{"formula": "glassy 45.2SiO2·41.8HfO2·13Al2O3", "xc": "ML-r²SCAN+rVV10", "remark": "a learned potential made the glass", "tensile modulus [GPa]": 101}
{"formula": "amorphous Ir59La32Ba9 oxynitride with 32% N", "xc": "ML-r²SCAN+rVV10", "remark": "a learned potential made the glass", "tensile modulus [GPa]": 76}
{"formula": "melt-quenched amorphous Ni66B15P19", "xc": "ML-r2SCAN", "remark": "a learned potential made the glass; the modulus is about 15% above a fully relaxed glass's", "tensile modulus [GPa]": 132}
{"formula": "glassy 67.5HfO2·12.9P2O5·9.8La2O3·9.8TiO2", "xc": "ML-r²SCAN+rVV10", "remark": "a learned potential made the glass", "tensile modulus [GPa]": 100}